Calculated results with some random noise added

When interstitial Ar diffusion in orthorhombic YF<sub>3</sub> (charge state 0) is calculated with approximate DFT-r2SCAN (remark: In r2SCAN another form that isn't compact lies up to 0.2 eV below the one that the barrier counts from), the barrier to migration in the [0 1 0] direction is 0.61 eV.
When the (V<sub>Al</sub>–H<sub>i</sub>) defect complex in AlN is calculated with approximate DFT-HSE06 (remark: v_Al can rearrange into a lower defect), the binding energy E<sub>b</sub> (positive if bound) for V<sub>Al</sub><sup>0</sup> + H<sub>i</sub><sup>+1</sup> ⇌ (V<sub>Al</sub>–H<sub>i</sub>)<sup>+1</sup> is 2.56 eV.
We ran approximate DFT-HSE06 on the (N<sub>As</sub>–V<sub>As</sub>) defect complex in GaAs (remark: N_As–v_As can rearrange into a lower defect; v_As can rearrange into a lower defect) and found that its binding energy E<sub>b</sub> (positive if bound) for N<sub>As</sub><sup>0</sup> + V<sub>As</sub><sup>+1</sup> ⇌ (N<sub>As</sub>–V<sub>As</sub>)<sup>+1</sup> is -0.18 eV.
We ran approximate DFT-HSE06 on the (Sn<sub>Ga</sub>–V<sub>In</sub>) defect complex in InGaZnO<sub>4</sub> (space group P2/m) (compositionally ordered alloy) (remark: the host may rearrange around Sn_Ga–v_In(+1); Sn_Ga–v_In can rearrange into a lower defect; the host may rearrange around v_In(0)) and found that its binding energy E<sub>b</sub> (positive if bound) for Sn<sub>Ga</sub><sup>+1</sup> + V<sub>In</sub><sup>0</sup> ⇌ (Sn<sub>Ga</sub>–V<sub>In</sub>)<sup>+1</sup> is 0.34 eV.
When the (H<sub>i</sub>–H<sub>i</sub>) defect complex in MgO is calculated with approximate DFT-HSE06, the (+2/0) level relative to the valence band maximum is 3.24 eV.
We ran approximate DFT-HSE06 on Sb vacancy in zinc-blende GaSb (space group F-43m) (remark: v_Sb(-1) can rearrange into a lower defect; v_Sb(-2) can rearrange into a lower defect; v_Sb can rearrange into a lower defect; at or just beyond a band edge in HSE06) and found that its (−1/−2) level relative to the valence band maximum is 0.69 eV.
When vacancy-mediated N diffusion on the O sublattice in bixbyite Y<sub>2</sub>O<sub>3</sub> (charge state +1) is calculated with approximate DFT-HSE06, the migration barrier for 3D percolation is 1.67 eV.
We ran approximate DFT-HSE06 on C on O's site next to a vacancy of O in α-Al2O3 (space group R-3c) (remark: the host may rearrange around C_O–v_O(-2)) and found that its (−1/−2) level relative to the valence band maximum is 5.5 eV.
We ran approximate DFT-HSE06 on the (Ga<sub>Zr</sub>–F<sub>i</sub>) defect complex in monoclinic ZrO<sub>2</sub> (remark: F_i can rearrange into a lower defect) and found that its binding energy E<sub>b</sub> (positive if bound) for Fermi energy at mid-gap is 0.01 eV.
We ran approximate DFT-HSE06 on N on O's site next to Sr on Hf's site in HfO2 (space group Pca21) and found that its binding energy E<sub>b</sub> (positive if bound) for N<sub>O</sub><sup>-1</sup> + Sr<sub>Hf</sub><sup>-2</sup> ⇌ (N<sub>O</sub>–Sr<sub>Hf</sub>)<sup>-3</sup> is -1.03 eV.
When the (P<sub>N</sub>–Ga<sub>i</sub>) defect complex in GaN is calculated with approximate DFT-HSE06, the binding energy E<sub>b</sub> (positive if bound) for P<sub>N</sub><sup>0</sup> + Ga<sub>i</sub><sup>+1</sup> ⇌ (P<sub>N</sub>–Ga<sub>i</sub>)<sup>+1</sup> is 0.91 eV.
We ran approximate DFT-HSE06 on the (B<sub>Si</sub>–C<sub>N</sub>) defect complex in β-Si<sub>3</sub>N<sub>4</sub> and found that its binding energy E<sub>b</sub> (positive if bound) for Fermi energy at the conduction band edge is -0.74 eV.